Estimates, from a fitted model

Columns: ML-estimated volume per atom [Å³ per atom]; ML-estimated formation enthalpy [eV/atom]; ML-estimated melting temperature T_m [K]; ML-estimated θ_D [kelvin]
K2TeWCl2O12: 15.9, -1.01, 690, 234
orthorhombic BaP4Se2 (#62): 25, -0.75, 1000, 221
GaNb4O8: 12.1, -2.58, 1900, 485
La2Co2MoAs2O4: 15.3, -2.02, 1700, 316
ErCrH4P6NO6: 14.2, -1.40, 910, 358
Rb3CdCl5: 32, -2.01, 850, 163
Ho5C2F9: 13.9, -3.46, 1600, 352
BaCa2V2O8: 13.8, -3.07, 1900, 403
PrScFeBrO4: 15.0, -2.89, 1800, 372
Ca3PBr3: 29, -2.07, 1500, 280
Ag3Er2RbSe5: 25, -1.23, 1300, 198
Rb2KScCl6: 31, -2.38, 1000, 207
ZnIn2O4: 12.6, -1.89, 2100, 431
Al4SnS7: 23, -1.18, 1300, 304
VH6CN3F6: 9.9, -1.34, 400, 314
Sc4Ti7Si8: 16.3, -0.84, 2200, 576
MnP4Cu3O12: 12.2, -2.02, 1000, 392
P7Ru3: 14.6, -0.61, 1700, 632
Ba0.18Ca0.82TiO3: 11.6, -3.46, 2100, 584
Be2ZnN2: 8.5, -0.86, 1800, 767
triclinic BaCu2F6 (#2): 13.3, -2.66, 1100, 305
GdGe4H5SN2O7: 12.4, -1.46, 1000, 359
La2PI3: 38, -1.75, 1300, 154
K2Sb3P3O13: 15.5, -2.16, 970, 292